Output of a DFT surrogate.

Formula & Space group & Case & Functional & Remark & Result \\
\hline
K3Ni2SbO6 & P63/mcm & (10-11) surface, from the bulk band edges & ML-r²SCAN & - & ionization energy 3.75 eV \\
Na6PuSbCl12 & Fdd2, #43 & - & ML-r2SCAN+rVV10 & - & predicted band gap 1.12 eV \\
Al3Co15Sn2Ge8B12 & P3m1, #156 & - & ML-r²SCAN & - & bulk modulus 182 GPa \\
Fr3BaHfAu4Bi & R3m & (10-14) surface & ML-r2SCAN+rVV10 & - & surface energy 0.40 J/m2 \\
strontium gold zinc germanide SrAu2ZnGe & Pmc21, #26 & - & ML-r²SCAN & - & energy of formation -0.53 eV/atom \\
amorphous Ti47Ni44Hf9 oxide & - & - & ML-r2SCAN+rVV10 & a learned potential made the glass & Young's modulus 124 GPa \\
intermetallic Zn7Ag (201) & Cmmm, #65 & - & ML-r²SCAN & - & surface energy 0.69 J/m2 \\
YSi (111) on Sn2S3 (001) & - & - & ML-r2SCAN+rVV10 with HSE06 band edges & this method failed a lab check & electron barrier 0.42 eV \\
GaAs0.0625Sb0.9375/In0.625Al0.125Ga0.25As on GaSb(001) & - & - & ML-HSE06+SOC & this method failed a lab check & hole barrier from the first layer into the second 0.49 eV \\
PbSnO3/LaAlO3 heterojunction on NaTa0.25Nb0.75O3(001) & - & - & an ML model of a dielectric-dependent hybrid+SOC & this method failed a lab check & electron barrier from the first layer into the second 1.71 eV \\
Ba3RaCu2P4O16 & C2/m & (11-2) surface, from the bulk band edges & ML-r²SCAN & - & ionization energy 6.17 eV \\
SrLa3Ti6Nb2O20 & P1, #1 & - & ML-r2SCAN+U & - & predicted band gap 0.55 eV \\
promethium yttrium sulfide PmYS3 & Pnma, #62 & (001) slab & ML-r2SCAN+rVV10 & 4f levels left out & ionization energy 6.13 eV \\
Ba2Ca12Y2Se3S14 & P-1, #2 & barium vacancy migration, ion charge: 2, path: the easiest & ML-r2SCAN+rVV10 on a learned potential's paths & - & migration barrier 1.90 eV \\
terbium dysprosium germanide TbDyGe4 & P4/mmm, #123 & - & ML-r²SCAN & - & bulk modulus 78 GPa \\
intermetallic TiPd2Os & I4/mmm, #139 & - & ML-r²SCAN & - & plasma frequency 4.64 eV \\
SmPtGeBr7 & C2/m, #12 & - & ML-r2SCAN+rVV10 & - & shear modulus 7.0 GPa \\
amorphous Sb25Te34Se41 & - & - & ML-r2SCAN+rVV10 & a learned potential made the glass & Young's modulus 19.6 GPa \\
barium nickel tungstate (Ba2NiWO6) & Fm-3m, #225 & - & ML-r2SCAN+U & without LO-TO splitting & top optical phonon 818 cm-1 \\
lead(II) tungstate (PbWO4) & I41/amd, #141 & (100) slab & ML-r²SCAN & - & ionization energy 7.41 eV \\
β-W (100) on a RhSi (110) substrate & - & - & ML-r2SCAN+rVV10 & this method failed a lab check & work of separation 4.41 J/m² \\
Bi (0001)–N-terminated Ta2N (−12−11) interface & - & - & ML-r2SCAN+rVV10 & this method failed a lab check & work of separation 1.25 J/m² \\
Fd-3m ZnAl2S4(111) on Fm-3m BaF2(111) & - & - & ML-r2SCAN+rVV10 with HSE06 band edges & - & valence offset (film less substrate) 4.02 eV \\
scandium manganese iron silicide Sc2MnFe5Si2 & Cmmm, #65 & - & ML-r²SCAN & - & energy of formation -0.29 eV/atom \\